formula & space group & theory & shear modulus G [GPa] \\
\hline
Ca$_{7}$CdMo$_{8}$O$_{32}$ & P1, triclinic & ML-r2SCAN & 37.0 \\